Surrogate-model predictions

Within surrogate r2SCAN+rVV10, tetragonal CuAu(110) on top of orthorhombic YCuS2(100) (remark: this method failed a lab check: work of separation) is found to have an interfacial work of separation of 1.07 J/m2. Within surrogate r2SCAN+rVV10, the TiAl(101)–N-terminated Ti3AlN(001) (antiperovskite type) interface (remark: this method has passed no lab check, and failed one on pairs that react) is found to have an interfacial work of separation of 3.07 J/m2. bcc Cs(110) on top of hexagonal NiAs(10-10) was studied in surrogate r2SCAN+rVV10, where its interfacial work of separation equals 1.14 J/m2. orthorhombic PtSi(100) on top of hexagonal YSi2(11-20) was studied in surrogate r2SCAN+rVV10, where its interfacial work of separation equals 2.11 J/m2. Within surrogate r2SCAN+rVV10, hexagonal Ti(10-11) on top of α-W(100) is found to have an interfacial work of separation of 6.06 J/m2. A15 W(100) on top of rhombohedral B6P(0001) was studied in surrogate r2SCAN+rVV10 (remark: this method failed a lab check: work of separation), where its interfacial work of separation equals 4.61 J/m2. Within surrogate r2SCAN+rVV10, hexagonal LaZn5(11-21) on top of hexagonal TaSi2(10-11) is found to have an interfacial work of separation of 2.64 J/m2. Fd-3m MgAl2O4(111) on Fm-3m CeO2(110) was studied in surrogate r2SCAN+rVV10, where its interfacial work of separation equals 2.96 J/m2. Within surrogate r2SCAN+rVV10, Pm-3m UO3(100) on F-43m CdS(100) is found to have an interfacial work of separation of 1.14 J/m2. hexagonal Cd(10-11) on top of orthorhombic Cd2GeAs4(001) was studied in surrogate r2SCAN+rVV10 (remark: this method failed a lab check: work of separation), where its interfacial work of separation equals 0.79 J/m2. tetragonal VNi3(001) on top of trigonal CaMg2Bi2(0001) was studied in surrogate r2SCAN+rVV10 (remark: this method failed a lab check: work of separation), where its interfacial work of separation equals 2 J/m2. Within surrogate r2SCAN+rVV10, Cmcm TiSi2(001) on Pna21 ZnGeN2(100) (remark: this method failed a lab check: work of separation) is found to have an interfacial work of separation of 1.98 J/m2. Within surrogate r2SCAN+rVV10, α-Ta(110) on top of tetragonal Zn3P2(100) (remark: this method failed a lab check: work of separation) is found to have an interfacial work of separation of 3.2 J/m2. Within surrogate r2SCAN+rVV10, CsCl-type VTc(100) on top of tetragonal YB4(100) is found to have an interfacial work of separation of 3.17 J/m2. Within surrogate r2SCAN+rVV10, I4/mmm MoSi2(001) on Fm-3m Mg2Si(111) (remark: this method failed a lab check: work of separation) is found to have an interfacial work of separation of 1.4 J/m2. Within surrogate r2SCAN+rVV10, cubic HfC(100) on top of tetragonal V3B2(201) is found to have an interfacial work of separation of 3.58 J/m2.